Machine-learning estimates, not calculations

Calculations on I at a site normally held by C adjacent to the F_C substitutional defect in 4H-SiC with ML-predicted HSE06 (remark: shallow levels aren't counted) yield a ε(0/-1) above the valence band maximum of 2.9 eV.

With ML-estimated HSE06, we obtain for a vacant Hf site beside La substituting for Hf in monoclinic HfO2 a binding energy (Fermi level at the conduction band's bottom) of -0.21 eV.